Estimates, from a fitted model

# ML-estimated C33 [gigapascals]; ML-estimated melting point [K]; ML-estimated average atomic volume [Å³]; ML-estimated Debye temperature Θ_D [K]
ScSiP3O11 120, 1300, 13.35, 575
TbRu2P2C 310, 1900, 14.43, 396
P-62m LaCoAl 110, 1200, 20.2, 269
Ca2In3Ag3S8 90, 1200, 21.9, 246
LuZr2B2N 320, 2500, 13.54, 495
Cs1.5Tl1.5CoBr5 23, 710, 35.8, 110
SrSb6 53, 780, 31.7, 172
P42/mnm Al2SeS6 64, 850, 21.7, 284
P63/mmc Ir3Ge 490, 1800, 14.12, 272
Na2HfSeO6 210, 1500, 11.84, 493
AlInFeCo2 240, 1300, 13.55, 368
P-62m ZrAlCo 170, 1700, 15.83, 402
NaGaS2 40, 1200, 22.3, 265
Ta2Mn2Zn2Se9 78, 1300, 24.3, 200